ML estimates for known or invented materials (not first-principles results):

Task: estimate the ML-r2SCAN+rVV10 with HSE06 band edges result for P6/mmm NbAu2(10-11) on C2/m MgMoO4(110) (remark: this method failed a lab check).
Answer: electron injection barrier 1.05 eV

Q: What does ML-r2SCAN+rVV10 with HSE06 band edges give for I4_1/amd Sn(110) on Pmn2_1 Cu2ZnSiS4(010) (remark: this method failed a lab check)?
A: The electron injection barrier is 1.50 eV.

Q: What does ML-r2SCAN+rVV10 with HSE06 band edges give for P4_2/mnm TaO2(110) on P4_2/nmc HfO2(001) (remark: this method failed a lab check)?
A: The electron injection barrier is 1.42 eV.

Task: estimate the ML-r2SCAN+rVV10 with HSE06 band edges result for C2/m Nb2Se(100) on R-3m KNdTe2(10-14), lattice match 2 (remark: this method failed a lab check; 4f levels left out).
Answer: electron injection barrier 0.52 eV

Task: estimate the ML-r2SCAN+rVV10 with HSE06 band edges result for P6/mmm YSi2(10-11) on Cmcm Ca3VN3(100) (remark: this method failed a lab check).
Answer: electron injection barrier 1.04 eV

Q: What does ML-r2SCAN+rVV10 with HSE06 band edges give for Fm-3m Cu(111) on R-3m NaYS2(0001) (remark: this method failed a lab check)?
A: The electron injection barrier is 2.45 eV.

Task: estimate the ML-r2SCAN+rVV10 with HSE06 band edges result for Pnma Cr3C2(001) on I4_1/amd TiO2(112) (remark: this method failed a lab check).
Answer: electron injection barrier 0.25 eV

Task: estimate the ML-r2SCAN+rVV10 with HSE06 band edges result for P2_1/c Pt5Se4(001) on Pnma LaYO3(100) (remark: this method failed a lab check).
Answer: electron injection barrier 3.84 eV

Q: What does ML-r2SCAN+rVV10 with HSE06 band edges give for R-3c Ni3C(01-12) on Fm-3m SnTe(100) (remark: this method failed a lab check)?
A: The electron injection barrier is 0.36 eV.

Q: What does ML-r2SCAN+rVV10 with HSE06 band edges give for I4/mcm Hf2Si(211) on Fm-3m MgO(100) (remark: this method failed a lab check)?
A: The electron injection barrier is 2.53 eV.

Task: estimate the ML-r2SCAN+rVV10 with HSE06 band edges result for Fm-3m LaS(100) on Cmc2_1 BaZnF4(010) (remark: this method failed a lab check).
Answer: electron injection barrier 0.24 eV

Q: What does ML-r2SCAN+rVV10 with HSE06 band edges give for Pnnm CuSe2(101) on Pm-3m BaSnO3(100) (remark: this method failed a lab check)?
A: The electron injection barrier is 1.09 eV.

Q: What does ML-r2SCAN+rVV10 with HSE06 band edges give for P6_3mc MoN(10-10) on I4/mmm Ba3In2O6(001) (remark: this method failed a lab check)?
A: The electron injection barrier is -0.41 eV.

Task: estimate the ML-r2SCAN+rVV10 with HSE06 band edges result for Pm-3m ZrRu(110) on Fm-3m K2Pt(110), lattice match 2 (remark: this method failed a lab check).
Answer: electron injection barrier 0.11 eV

Task: estimate the ML-r2SCAN+rVV10 with HSE06 band edges result for P6_3/mmc Mg(0001) on Pnma Sr3GeO(010) (remark: this method failed a lab check).
Answer: electron injection barrier 0.72 eV

Task: estimate the ML-r2SCAN+rVV10 with HSE06 band edges result for I4_1/amd Sn(110) on R-3m NaHF2(01-12) (remark: this method failed a lab check).
Answer: electron injection barrier 3.74 eV

Q: What does ML-r2SCAN+rVV10 with HSE06 band edges give for Pm-3m ScPt(110) on Pbam Bi2Al4O9(100) (remark: this method failed a lab check)?
A: The electron injection barrier is 0.66 eV.

Task: estimate the ML-r2SCAN+rVV10 with HSE06 band edges result for Im-3m Cr(110) on Pn-3m Ag2O(110) (remark: this method failed a lab check).
Answer: electron injection barrier 0.13 eV

Task: estimate the ML-r2SCAN+rVV10 with HSE06 band edges result for P-3m1 Ag2F(10-10) on I-42d AgAlSe2(101), lattice match 4 (remark: this method failed a lab check).
Answer: electron injection barrier 1.35 eV

Task: estimate the ML-r2SCAN+rVV10 with HSE06 band edges result for Fm-3m YSb(100) on Fd-3m La2Zr2O7(110) (remark: this method failed a lab check).
Answer: electron injection barrier 1.67 eV

Q: What does ML-r2SCAN+rVV10 with HSE06 band edges give for I4/mmm MoSi2(101) on Pmna PdP2O6(010) (remark: this method failed a lab check)?
A: The electron injection barrier is 2.01 eV.

Q: What does ML-r2SCAN+rVV10 with HSE06 band edges give for Fm-3m TaN(100) on Ama2 Sr2SnS4(100), lattice match 2 (remark: this method failed a lab check)?
A: The electron injection barrier is 0.69 eV.

Task: estimate the ML-r2SCAN+rVV10 with HSE06 band edges result for Fm-3m ScS(100) on Fm-3m Li2O(111), lattice match 2 (remark: this method failed a lab check).
Answer: electron injection barrier 3.18 eV

Task: estimate the ML-r2SCAN+rVV10 with HSE06 band edges result for C2/m NbSb2(20-1) on Fdd2 Ag2O3(010) (remark: this method failed a lab check).
Answer: electron injection barrier 0.19 eV

Task: estimate the ML-r2SCAN+rVV10 with HSE06 band edges result for Cmcm CaAg(001) on I41/amd Mg2NF(101) (remark: this method failed a lab check).
Answer: electron injection barrier 1.30 eV

Q: What does ML-r2SCAN+rVV10 with HSE06 band edges give for F-43m NiMnSb(111) on Fm-3m YN(100) (remark: this method failed a lab check)?
A: The electron injection barrier is -0.14 eV.

Q: What does ML-r2SCAN+rVV10 with HSE06 band edges give for Pa-3 PdAs2(111) on R-3 Zn2SiO4(21-31) (remark: this method failed a lab check)?
A: The electron injection barrier is 1.75 eV.

Q: What does ML-r2SCAN+rVV10 with HSE06 band edges give for P6_3/mmc NbSe2(0001) on P6_3mc MgTe(10-10) (remark: this method failed a lab check)?
A: The electron injection barrier is 2.51 eV.

Q: What does ML-r2SCAN+rVV10 with HSE06 band edges give for Pm-3m ScPt3(110) on R-3m GeSb2Te4(0001), lattice match 2 (remark: this method failed a lab check)?
A: The electron injection barrier is 0.10 eV.

Task: estimate the ML-r2SCAN+rVV10 with HSE06 band edges result for Immm Nb3B4(001) on I-42d CuGaTe2(103) (remark: this method failed a lab check).
Answer: electron injection barrier 0.83 eV

Task: estimate the ML-r2SCAN+rVV10 with HSE06 band edges result for Pm-3m NiAl(110) on Pn-3m Cu2O(111) (remark: this method failed a lab check).
Answer: electron injection barrier 0.80 eV

Task: estimate the ML-r2SCAN+rVV10 with HSE06 band edges result for P6222 NbGe2(0001) on Cmcm Sr2Ta2O7(010) (remark: this method failed a lab check).
Answer: electron injection barrier 0.12 eV